Estimates, from a fitted model

For each compound: ML-estimated thermal conductivity k [W/m·K]; ML-estimated highest phonon frequency ω_max [cm^-1]; ML-estimated Debye temperature Θ_D [K]; ML-estimated bulk modulus [GPa]
GdSiGe4 | 14.3, 330, 311, 83
Ge(WO4)2 | 3.66, 1100, 341, 66
YErSbAs | 6.9, 200, 277, 71
GaLi9Se6 | 2.52, 410, 311, 36.3
As3GeO6 | 2.96, 870, 282, 25.9
TbGdO3 | 2.25, 600, 400, 146
CoO5Sn2 | 7.7, 730, 471, 172
Li2Ca9Sn3Ge2 | 0.94, 290, 300, 38.0
Co3Sn2S6 | 2.53, 380, 319, 63
CsYbTi2O6 | 2.57, 810, 404, 102
ErAsSe | 2.51, 220, 279, 88
CdI | 0.74, 140, 123, 20.0
MnSbSe3 | 1.47, 230, 182, 33.9
Zn0.92Co0.08S | 5.5, 340, 336, 75
YPtSi | 16.0, 340, 303, 142
SiSnO3 | 9.8, 910, 361, 27.4
Cs7Zr2F15 | 0.68, 500, 190, 24.0
AsS0.98Se0.02 | 1.54, 380, 171, 11.1
RbZn2O2F2 | 2.29, 700, 311, 60
KHo(WO4)2 | 2.89, 930, 316, 113
TlAsO4 | 5.5, 890, 273, 74
AlLiSeO | 4.16, 730, 395, 62
BeTiN2 | 15.7, 900, 798, 195
Ni2SnPd4O8 | 4.04, 650, 376, 177